Rough figures, taken from calculations and perturbed at random

{"compound": "4H-SiC", "system": "Mg_Si-Mg_Si complex", "method": "approximate HSE06", "remark": "Mg_Si–Mg_Si can rearrange into a lower defect", "binding energy (positive if they attract) (Mg_Si(-1) + Mg_Si(-1) → Mg_Si–Mg_Si(-2)) [eV]": 0.08}
{"compound": "monoclinic HfO2", "system": "Lu on the Hf site next to Nb at a Hf site", "method": "approximate HSE06", "neutral binding energy [eV]": 3.82}
{"compound": "GaN", "system": "Hf_Ga with a neighbouring V_Ga with charge -2, wurtzite", "method": "approximate r2SCAN", "long-range migration barrier (within the (0 0 1) plane) [eV]": 2.53}
{"compound": "bixbyite Y2O3", "system": "Hf on the Y sublattice as a nearest neighbour of the F-on-O substitution", "method": "approximate HSE06", "charge transition level (-1/-2) below the conduction band minimum [eV]": -0.36}
{"compound": "quartz-type GeO2", "system": "F on O's site next to Hf on Ge's site", "method": "approximate HSE06", "remark": "F_O–Hf_Ge(-1) has rearranged away from the named sites", "binding energy (positive if they attract) (Fermi level at the conduction band's bottom) [eV]": 0.52}
{"compound": "crystalline InGaZnO4, with Ga and Zn ordered in rows", "system": "nearest-neighbor pair of a vacant gallium site and substitutional hafnium on the indium sublattice", "method": "approximate HSE06", "remark": "Hf_In–v_Ga(+2) can rearrange into a lower defect; the host may rearrange around Hf_In–v_Ga(+2); the host may rearrange around Hf_In–v_Ga(+1); Hf_In–v_Ga can rearrange into a lower defect", "energy of the +2/+1 transition below the conduction band bottom [eV]": 2.95}
{"compound": "zinc-blende BAs", "system": "Si_B substitutional defect next to the As_B substitutional defect", "method": "approximate HSE06", "E(0/-1) − E_VBM [eV]": 1.88}
{"compound": "sinoite (Si2N2O)", "system": "first-neighbour pair formed by a vacancy left by a missing O atom and F substituting for O", "method": "approximate HSE06", "CBM-referenced depth of ε(-1/-2) [eV]": 0.88}
{"compound": "zinc-blende GaAs", "system": "Se substituting for As and the Cu-on-Ga substitution on neighbouring sites", "method": "approximate HSE06", "position of the 0/-1 level above the VBM [eV]": 0.05}
{"compound": "α-Al2O3", "system": "F on O's site next to F on O's site", "method": "approximate HSE06", "binding energy for E_F pinned at mid-gap [eV]": -0.32}
{"compound": "monoclinic ZrO2", "system": "N on O's site next to Y on Zr's site", "method": "approximate HSE06", "binding energy for E_F pinned at the conduction band's bottom [eV]": -0.41}
{"compound": "beta-Si3N4", "system": "nearest-neighbour pair of Hf at a site normally held by Si and B occupying one Si site", "method": "approximate HSE06", "reaction energy gain for B_Si(0) + Hf_Si(0) → B_Si–Hf_Si(0) [eV]": 0.89}
{"compound": "ZrSiO4", "space_group": "I41/amd", "system": "Ge(i) [+4], zircon-type", "method": "approximate r2SCAN", "remark": "r2SCAN's barrier changed by +0.51 eV from the smaller supercell to the larger, so it may not be converged in the cell's size", "rate-limiting migration barrier (along [0 0 1]) [eV]": 1.07}
{"compound": "Y3Al5O12", "space_group": "Ia-3d", "system": "Cl(O) diffusing via V(O) in charge state +1, garnet", "method": "approximate HSE06", "remark": "At the highest saddle the closed shell isn't the lowest electronic state", "long-range migration barrier (in all three dimensions) [eV]": 4.3}
{"compound": "Hf0.5Zr0.5O2 in hafnia's polar orthorhombic form, with Hf and Zr in alternate (001) planes", "system": "F on O's site next to Mg on Hf's site", "method": "approximate HSE06", "remark": "the host may rearrange around F_O–Mg_Hf(+1)", "energy of the +1/-1 transition above the valence band top [eV]": 1.78}
{"compound": "molybdenite (MoS2)", "space_group": "P63/mmc", "system": "F_S-W_Mo pair", "method": "approximate HSE06", "energy gain upon F_S(-1) + W_Mo(0) → F_S–W_Mo(-1) [eV]": -0.35}